Estimated by a model fitted to DFT

quartz-type germanium dioxide, complex of an iron interstitial defect and a vacancy on the oxygen sublattice | ML-HSE06 | binding energy Eb (V_O (q = +2) + Fe_i (q = +2) → (V_O-Fe_i) (q = +4), energy released on pairing) -1.66 eV
InGaZnO4 [P2/m], Ca on Ga's site next to Y on Ga's site, an ordered alloy | estimated HSE06 (remark: shallow levels aren't counted) | (0/-) CTL above the VBM 0.61 eV
α-alumina, complex of a niobium atom occupying an aluminum lattice site and a lithium atom occupying an aluminum lattice site | surrogate HSE06 | binding energy Eb (Li_Al (q = -2) + Nb_Al (q = +1) → (Li_Al-Nb_Al) (q = -1), energy released on pairing) 1.2 eV
HfSiO4 [I41/amd], P on Si's site next to interstitial Mn | surrogate HSE06 | binding energy Eb (Fermi level at the conduction band minimum, energy released on pairing) 0.41 eV
4H-silicon carbide, complex of a phosphorus atom occupying a silicon lattice site and a chlorine atom occupying a silicon lattice site | ML-HSE06 (remark: shallow levels aren't counted) | (2+/+) CTL above the VBM 1.73 eV
zinc-blende InP [F-43m], N on P's site next to a vacancy of P | estimated HSE06 | binding energy Eb (N_P (q = 0) + V_P (q = -1) → (N_P-V_P) (q = -1), energy released on pairing) 0.16 eV
anatase (titanium dioxide), complex of a fluorine interstitial defect and a copper atom occupying a titanium lattice site | estimated HSE06 | binding energy Eb (Cu_Ti (q = -1) + F_i (q = -1) → (Cu_Ti-F_i) (q = -2), energy released on pairing) 0.56 eV
β-gallium oxide [C2/m, #12], complex of a titanium atom occupying a gallium lattice site and a cadmium atom occupying a gallium lattice site | ML-predicted HSE06 (remark: shallow levels aren't counted) | (0/-) CTL above the VBM 4.08 eV
ZnTe [F-43m], interstitial H next to interstitial vanadium (V, which isn't a vacancy) | ML-HSE06 | binding energy Eb (H_i (q = -1) + vanadium_i (q = +1) → (H_i-vanadium_i) (q = 0), energy released on pairing) 1.04 eV
zinc-blende ZnSe, complex of a potassium interstitial defect and a magnesium atom occupying a zinc lattice site | estimated HSE06 | binding energy Eb (Mg_Zn (q = 0) + K_i (q = +1) → (Mg_Zn-K_i) (q = +1), energy released on pairing) 0.1 eV
HfO2 [Pca21], Ag on Hf's site next to a vacancy of O | ML-estimated HSE06 (remark: shallow levels aren't counted) | (4-/5-) CTL above the VBM 5.81 eV
tetragonal zirconia, arsenic–vacancy pair moving on the oxygen sublattice, singly positive | surrogate r2SCAN | migration barrier 1.98 eV
HfZrO4 (HZO) [Pc, #7], complex of the oxygen self-interstitial and an yttrium atom occupying a hafnium lattice site, ordered alloy structure | ML-HSE06 | binding energy Eb (Y_Hf (q = -1) + O_i (q = -2) → (Y_Hf-O_i) (q = -3), energy released on pairing) 0.11 eV
bixbyite indium oxide, B_i diffusion, singly negative | ML-r2SCAN | migration barrier 1.93 eV
silicon-I, complex of an iron interstitial defect and a carbon interstitial defect | ML-predicted HSE06 | binding energy Eb (C_i (q = 0) + Fe_i (q = 0) → (C_i-Fe_i) (q = 0), energy released on pairing) 1.5 eV
rhombohedral perovskite lanthanum aluminate, complex of a vacancy on the lanthanum sublattice and an arsenic atom occupying an aluminum lattice site | ML-estimated HSE06 | binding energy Eb (As_Al (q = +2) + V_La (q = -1) → (As_Al-V_La) (q = +1), energy released on pairing) 0.62 eV